# Values estimated by a neural network (not simulated directly)

Calculations on the a-SiO2/a-HfO2 interface with Al–Mg oxide interlayer (cation ratio 75:25) with ML-r2SCAN meta-GGA (remark: a learned potential made the glass; this method failed a lab check; the HfO2 is largely crystalline) yield a ΔVt of 0.01 V.
Calculations on Cs2ScHfO3N (P21/m) with ML-r2SCAN meta-GGA yield an effective mass of electrons of 0.7 m0.
With ML-r2SCAN+rVV10, we obtain for N1 Na1 O1 Zr1 (Pmmn) a ΔH_f of -2.2 eV per atom.
Calculations on O1 S1 Zn2 (P3m1) with ML-r2SCAN meta-GGA yield a K_0 of 105 GPa.
Calculations on the Mg3P2O8(011) [P2_1/c]/GaAs(100) [F-43m] heterojunction, lattice match 4 with ML-r2SCAN+rVV10 with HSE06 band edges yield a valence band offset ΔE_v (positive if lower in GaAs) of -4.5 eV.
Calculations on the (31-1) surface of Ca2ZrHfN4 (P2/m) (from the bulk band edges) with ML-r2SCAN meta-GGA yield an E_vac − E_VBM of 3.4 eV.
With ML-r2SCAN+U, we obtain for neutral v_In in In2 O6 Sc1 V1 (R3) (In-rich) a defect formation energy of 3.2 eV.
Calculations on amorphous Ga14Se74Te12 with ML-r2SCAN+rVV10 (remark: a learned potential made the glass) yield a gravimetric density of 4.6 g/cc.
Calculations on a largely disordered AgBi/a-HfSiO4 stack with ML-r2SCAN meta-GGA (remark: a learned potential made the glass; this method failed a lab check) yield a gate electrode EWF of 4.3 eV.
Calculations on NaGaTe2 (Pna21) with ML-TASK yield an estimated energy gap of 2.7 eV.
Calculations on amorphous As–Sb–Se (16 at.% As, 7 at.% Sb and 77 at.% Se) with ML-r2SCAN+D3 (remark: a learned potential made the glass) yield a per-atom formation energy of 0.0 eV per atom.
With ML-r2SCAN meta-GGA, we obtain for Os in Au at 600 K a ΔG_seg at grain boundaries of -0.1 eV.
With ML-r2SCAN+rVV10, we obtain for amorphous Si0.49Sr0.29Al0.14Hf0.08Ox (remark: a learned potential made the glass) a gravimetric density of 3.7 g/cc.
With ML-r2SCAN meta-GGA, we obtain for Na2TiSi3O9 (P63/m) (remark: without LO-TO splitting) a highest optical phonon frequency at Γ of 1151 cm^-1.
Calculations on Ba3 Cu4 Rh6 Ti2 (Amm2) with ML-r2SCAN meta-GGA yield an intraband plasma frequency of 2.5 eV.
With ML-r2SCAN with HSE06 band edges, we obtain for PtSn/Ge(001) (remark: this method failed a lab check) an n-type SBH of 0.7 eV.
With ML-r2SCAN meta-GGA, we obtain for the (001) surface of TcN (Pnma) an E_surf of 2.0 J/m^2.
With ML-r2SCAN+rVV10, we obtain for amorphous Ta39Ir34Ge27 oxide (remark: a learned potential made the glass) a gravimetric density of 6.8 g/cc.
Calculations on SrZn2NiRh3 (F-43m) with ML-DFT (PBEsol) yield a room-temperature resistivity of 35 μΩ cm.
Calculations on Na6 O16 S5 Sr2 (I-4m2) with ML-r2SCAN meta-GGA yield a static dielectric constant κ of 8.
Calculations on Cs6 S3 Se4 Ti2 (P-1) with ML-r2SCAN meta-GGA yield a r2SCAN high-frequency relative permittivity of 3.7.
With an ML model of a dielectric-dependent hybrid with spin–orbit coupling, we obtain for BaTiO3/BiAl0.5Y0.5O3 on AgNbO3(001) (remark: this method failed a lab check) a valence band offset ΔE_v (positive if lower in BiAl0.5Y0.5O3) of -0.5 eV.
With ML-r2SCAN meta-GGA, we obtain for Sr2BeTe3 (Pnma) a K_0 of 34 GPa.
Calculations on O16 Si2 Ta3 Y3 (P1) with ML-r2SCAN meta-GGA (remark: without LO-TO splitting) yield a highest optical phonon frequency at Γ of 1016 cm^-1.